Rough figures, taken from calculations and perturbed at random

According to approximate HSE06, silicon migration by the interstitial mechanism in BN (space group F-43m) (zinc-blende, charge 0) (remark: At the highest saddle the closed shell isn't the lowest electronic state) has a migration barrier (in all three dimensions) of 5.28 eV.

At the approximate HSE06 level, a complex of carbon at a nitrogen site and a C_N substitution in wurtzite AlN shows a transition level for 0/-1 relative to the VBM of 2.03 eV.

At the approximate HSE06 level, a nearest-neighbor pair of Zr replacing a Ga atom and Li on the Ga site in β-Ga2O3 (space group C2/m) shows a charge-conserving binding energy for Li_Ga(0) + Zr_Ga(+1) → Li_Ga–Zr_Ga(+1) of 0.5 eV.

According to approximate HSE06, the V_O-V_Zr complex in Hf0.5Zr0.5O2 in hafnia's polar orthorhombic form, with Hf and Zr in alternate (001) planes has a ε(-3/-4) referenced to the valence band edge of 5.38 eV.

At the approximate HSE06 level, the Zr-on-Sc substitution with Si at a site normally held by Sc as its nearest neighbour in cubic Sc2O3 (space group Ia-3) shows a +1/0 level relative to the VBM of 4.83 eV.

According to approximate r2SCAN, the W interstitial with charge +6 in HfO2 (polar orthorhombic) has a diffusion barrier (along [0 0 1]) of 2.76 eV.

According to approximate HSE06, Ca on Y's site next to N on O's site in bixbyite Y2O3 has a fixed-charge binding energy (q = +1) of 0.98 eV.

At the approximate HSE06 level, the 1NN complex of Hf substituting for Al with H at an interstitial site in θ-Al2O3 shows a transition level below conduction band (0/-1) of 0.51 eV.

At the approximate HSE06 level, W(i) carrying total charge 0 in zinc-blende GaP (remark: If the spin changes on the way, to 2 unpaired electrons, the barrier in r2SCAN in the smaller cell could be as low as 2.00 eV; If the spin changes on the way, to 4 unpaired electrons, the barrier in r2SCAN could be as low as 1.76 eV; If the spin changes on the way, to 4 unpaired electrons, the barrier in HSE06 could be as low as 1.84 eV) shows a diffusion barrier (in all three dimensions) of 2.87 eV.

At the approximate r2SCAN level, the interstitial P atom in charge state -1 in HfSiO4 (zircon-type) shows a migration barrier (along [0 0 1]) of 0.92 eV.

According to approximate HSE06, Cu at a Zn site paired with a Zn_i interstitial in wurtzite ZnO has a pair binding energy at total charge +1 of 2.7 eV.

According to approximate HSE06, the As_Si-Si_C pair in 4H-SiC (remark: As_Si–Si_C(+1) can rearrange into a lower defect; As_Si–Si_C can rearrange into a lower defect) has a transition level above valence band (+1/-1) of 3 eV.

At the approximate HSE06 level, a complex of N at an O site and interstitial Cu in α-quartz SiO2 shows a binding energy, neutral complex from neutral partners of 4.79 eV.

According to approximate HSE06, Zn vacancy in sphalerite ZnSe has a transition level above valence band (0/-1) of 1.14 eV.

According to approximate HSE06, the C_Si-O_i pair in beta-Si3N4 (remark: C_Si–O_i(0) can rearrange into a lower defect; C_Si–O_i can rearrange into a lower defect) has a transition level for 0/-2 relative to the VBM of 2.39 eV.

According to approximate HSE06, F occupying one N site directly beside Cd at a site normally held by Ga in wurtzite GaN has a defect-pair binding energy for Cd_Ga(-1) + F_N(0) → Cd_Ga–F_N(-1) of 0.78 eV.

According to approximate HSE06, a nearest-neighbor pair of a H_i interstitial and an oxygen atom occupying an arsenic site in zinc-blende AlAs has a neutral complex dissociation energy of 2.66 eV.

At the approximate r2SCAN level, interstitially diffusing P [+5] in La2O3 (hexagonal) (remark: The lowest form's or the saddle's largest moves, in the smaller cell and then in HSE06, add up to over 0.8 Å, so HSE06's value is less sure) shows a migration barrier (within the (0 0 1) plane) of 2.21 eV.

According to approximate HSE06, As on B's site next to Be on B's site in cubic BAs (space group F-43m) has a transition level above valence band (0/-1) of 1.14 eV.

According to approximate HSE06, interstitial H next to interstitial H in wurtzite BeO has a binding energy (Fermi level at mid-gap) of 0.82 eV.

According to approximate HSE06, one S atom in place of a host Si atom next to a single Au atom replacing Si in silicon (remark: at or just beyond a band edge in HSE06) has a transition level below conduction band (+2/+1) of 0.7 eV.

At the approximate HSE06 level, one Y atom in place of a host Zr atom in the first coordination shell of substitutional La on the Zr site in monoclinic ZrO2 shows a neutral complex dissociation energy of 1.03 eV.

At the approximate HSE06 level, N on O moving with a neighbouring V_O in the +1 charge state in LiTaO3 (rhombohedral) shows an energy barrier for diffusion (excluding formation) (within the (0 0 1) plane) of 1.93 eV.

At the approximate HSE06 level, interstitial H beside substitutional W on the In sublattice in crystalline InGaZnO4, with Ga and Zn ordered in rows shows a pair binding energy (W_In(+2) + H_i(+1) → W_In–H_i(+3)) of -0.32 eV.

At the approximate HSE06 level, a missing silicon atom paired with a V_Si vacancy in SiGe, ordered as zinc blende (the real alloy is random) (remark: v_Si–v_Si(0) can rearrange into a lower defect; v_Si–v_Si(-2) can rearrange into a lower defect; v_Si–v_Si can rearrange into a lower defect) shows a 0/-2 ionization level above the VBM of 1.24 eV.

At the approximate r2SCAN level, Sn on the Ti site paired with a Ti vacancy in charge state -4 in rutile TiO2 shows an energy barrier for diffusion (excluding formation) (along [0 0 1]) of 2.41 eV.

At the approximate HSE06 level, Fe substituting Ga and migrating via a Ga vacancy [-3] in zinc-blende GaAs (unpaired electrons: 5) shows a migration energy (in all three dimensions) of 1.79 eV.

According to approximate HSE06, the V_O-V_O pair in rutile SnO2 (space group P42/mnm) (remark: v_O–v_O(+4) may not be converged) has an energy gain upon v_O(+2) + v_O(+2) → v_O–v_O(+4) of -1.07 eV.

At the approximate r2SCAN level, migration of interstitial N in Cu (space group Fm-3m) (fcc) shows a migration barrier (in all three dimensions) of 1.08 eV.

According to approximate r2SCAN, the interstitial Pd atom in charge state +2 in In2O3 (space group Ia-3) (bixbyite, unpaired electrons: 2) (remark: The lowest form's or the saddle's largest moves, in the smaller cell and then in HSE06, add up to over 0.8 Å, so HSE06's value is less sure; If the spin changes on the way, to 0 unpaired electrons, the barrier in r2SCAN could be as low as 1.35 eV; If the spin changes on the way, to 0 unpaired electrons, the barrier in HSE06 could be as low as 1.25 eV) has a diffusion barrier (in all three dimensions) of 1.69 eV.

According to approximate HSE06, a vacancy on the Ga sublattice adjacent to the S_As substitutional defect in In0.5Ga0.5As, with In and Ga in alternate (001) planes (the real alloy is mostly random) (remark: S_As–v_Ga(0) may not be converged; v_Ga can rearrange into a lower defect) has an energy gain upon S_As(+1) + v_Ga(-1) → S_As–v_Ga(0) of 0.83 eV.

At the approximate HSE06 level, a vacancy of Te next to interstitial H in zinc-blende CdTe (space group F-43m) shows a ε(+3/+1) above the valence band maximum of 0.23 eV.